| crystal | method | remark | result |
|---|---|---|---|
| AlGaN (62.5% Al)/In0.25Al0.375Ga0.375N interface, (0001) orientation, at the in-plane lattice constant of AlN | ML-HSE06+SOC | this method failed a lab check | conduction band offset (In0.25Al0.375Ga0.375N relative to Al0.625Ga0.375N) -1.12 eV |
| In0.1875Al0.625Ga0.1875As/AlAsP (75% P) interface, (110) orientation, at the in-plane lattice constant of MgS | ML-HSE06+SOC | this method failed a lab check | conduction band offset (AlAs0.25P0.75 relative to In0.1875Al0.625Ga0.1875As) -0.31 eV |
| AlGaSb (12.5% Al)/AlGaSb (31.25% Al) interface, (001) orientation, at the in-plane lattice constant of GaSb | ML-HSE06+SOC | this method failed a lab check | conduction band offset (Al0.3125Ga0.6875Sb relative to Al0.125Ga0.875Sb) 0.18 eV |
| AlAs0.9375P0.0625/Al0.1875Ga0.8125As on In0.625Ga0.375P(001) | ML-HSE06+SOC | this method failed a lab check | conduction band offset (Al0.1875Ga0.8125As relative to AlAs0.9375P0.0625) -0.03 eV |